CsAgCl2 (Cmcm), (010) surface; ML-r²SCAN+rVV10; estimated gap at face 2.9 eV
(100) GeZrO$_4$ surface (Cmmm); ML-r2SCAN meta-GGA; estimated gap at face 2.3 eV
(102) CsThReN$_4$ surface (P2$_1$/m); ML-r2SCAN meta-GGA; estimated gap at face 2.3 eV
(110) KAlS$_2$ surface (I4/mcm); ML-r²SCAN+rVV10; estimated gap at face 3.4 eV
SbSiTe3 (R-3), (0001) face; ML-r²SCAN+rVV10; estimated gap at face 0.7 eV
FeAsO4 (C2/c), (021) surface; ML-r2SCAN meta-GGA; estimated gap at face 2.3 eV
(111) BaSrMg$_2$Se$_4$ surface (P2/m); ML-r²SCAN+rVV10; estimated gap at face 2.2 eV
(110) BeZn$_2$Te$_3$ surface (Cmc2$_1$); ML-r²SCAN+rVV10; estimated gap at face 2.3 eV
(001) inverse spinel nickel aluminate surface (Imma); ML-r²SCAN+U; estimated gap at face 2.6 eV
(0001) NaBeAs surface (P6$_3$/mmc); ML-r2SCAN meta-GGA; estimated gap at face 0.9 eV
(01$\bar{1}$) K$_3$NaMg$_4$Co$_4$H$_{24}$ surface (P1); ML-r2SCAN meta-GGA; estimated gap at face 2.0 eV
(10$\bar{1}$2) La$_4$Si$_5$Ni$_2$S$_3$N$_{10}$ surface (P$\bar{6}$m2); ML-r2SCAN meta-GGA; estimated gap at face 0.4 eV
(100) CdZnSi$_2$As$_4$ surface (I$\bar{4}$); ML-r2SCAN meta-GGA; estimated gap at face 1.0 eV
(101) Zn$_2$Yb(BO$_3$)$_2$Cl surface (P2$_1$/m); ML-r2SCAN meta-GGA; estimated gap at face 0.6 eV
Ni2B6PdF24 (P3m1), (0001) surface; ML-r²SCAN+U; estimated gap at face 2.0 eV
(100) SrBi$_3$O(PO$_4$)$_3$ surface (P2$_1$/m); ML-r²SCAN+U; estimated gap at face 3.2 eV
Ge31As12 (R32), (10-14) surface; ML-r2SCAN meta-GGA; estimated gap at face 0.2 eV
(001) V$_2$CF$_6$ surface (Fmmm); ML-r²SCAN+rVV10; estimated gap at face 1.3 eV
(10$\bar{1}$2) BiTiSbO$_6$ surface (P$\bar{3}$1c); ML-r2SCAN meta-GGA; estimated gap at face 2.0 eV
(010) La$_2$NBr$_3$ surface (Ibam); ML-r2SCAN meta-GGA; estimated gap at face 3.5 eV
AgVP2S6 (P2/c), (100) surface; ML-r²SCAN+rVV10; estimated gap at face 0.5 eV
(100) yttrium(III) selenide surface (Immm); ML-r²SCAN+rVV10; estimated gap at face 1.5 eV
(11$\bar{1}$) Ca$_2$Cu$_3$NiO$_6$ surface (P2/c); ML-r2SCAN meta-GGA; estimated gap at face 0.5 eV
(110) BaSrAl$_4$O$_8$ surface (Cc); ML-r2SCAN meta-GGA; estimated gap at face 3.3 eV